{"formula": "interface between CuAu (101) and barium fluoride (111)", "xc": "ML-r2SCAN+rVV10 with HSE06 band edges", "E_c − E_F at the interface [eV]": 3.85}